monoclinic MgMnO2 (space group P2_1/m) | ML-r2SCAN shifted to the HSE06 gap | direct-transition absorption coefficient α(589 nm) 0 per μm